Bi1 La3 O6 (P4/nmm) / ML-r2SCAN / formation energy from the elements: -3.1 eV per atom
Cs3 Se1 Te3 V1 (Pnma) / ML-r2SCAN / formation energy from the elements: -1.1 eV per atom
As1 Au1 Ca2 (Amm2) / ML-r2SCAN+rVV10 / formation energy from the elements: -1.1 eV per atom
Nb1 Pt2 Ti1 (P4/mmm) / ML-r2SCAN / formation energy from the elements: -0.8 eV per atom
Ba1 Ga2 O4 (P-31m) / ML-r2SCANh / formation energy from the elements: -2.4 eV per atom
LaPt2Ga2 (P4/nmm) / ML-r2SCAN / formation energy from the elements: -1.1 eV per atom
Ag1 Ba4 Li1 N8 Re2 (Pm) / ML-r2SCAN / formation energy from the elements: -0.8 eV per atom
Ca1 Co2 Zn13 Zr6 (P42/m) / ML-r2SCAN / formation energy from the elements: -0.3 eV per atom
Hf1 Ir1 Ni2 (I4/mmm) / ML-r2SCAN / formation energy from the elements: -0.6 eV per atom
Ca1 Ge3 Tb1 (P21/m) / ML-r2SCAN / formation energy from the elements: -0.7 eV per atom
Bi1 In3 Pt4 Sr2 (P-4m2) / ML-r2SCAN / formation energy from the elements: -0.7 eV per atom
CsZnTh2SbS4 (I4/mcm) / ML-r2SCAN / formation energy from the elements: -1.7 eV per atom
Ag2CdSiSe4 (P1) / ML-r2SCAN / formation energy from the elements: -0.4 eV per atom
K1 Li1 Mn1 O4 (C2/c) / ML-HSE06 / formation energy from the elements: -1.6 eV per atom
In2 N4 Ti1 Zn1 (Pc) / ML-r2SCANh / formation energy from the elements: -0.6 eV per atom
Cs1 Zn11 (I41/amd) / ML-r2SCAN / formation energy from the elements: -0.1 eV per atom